Surrogate-model predictions

We ran estimated r2SCAN+rVV10 on I4/mmm HfH2(101) on Pm-3m ScAl3(100) and found that its work of separation is 2.51 J/m².